Estimated by a model fitted to DFT

With ML-HSE06, we obtain for As on O's site next to interstitial K in α-Al2O3 (remark: shallow levels aren't counted) a location of ε(+6/+5) above the valence band edge of 0.1 eV.